Formula	Space group	Functional	in-plane electron effective mass m*$_{ab}$ [m_0]
ReK$_2$Cl$_5$F	I4mm	ML-r2SCAN+rVV10	8.5
Mg2MnNpO6	R-3	ML-r2SCAN+U	3.4
Ir2SnWO6	I-42m	ML-r2SCAN+U	1.33
Al$_2$TiZrBaO$_8$	P$\bar{3}$	ML-DFT-r2SCAN	7.0
SrGeWO$_6$	P$\bar{3}$1c	ML-DFT-r2SCAN	0.63
SrCs$_2$As$_2$O$_6$	R$\bar{3}$m	ML-DFT-r2SCAN	0.72
Fe$_2$H$_{10}$Br$_2$N$_2$Pt	P4/mnc	ML-r2SCAN+rVV10	2.07
Sr$_2$H$_2$FBr	P4mm	ML-r2SCAN+rVV10	0.52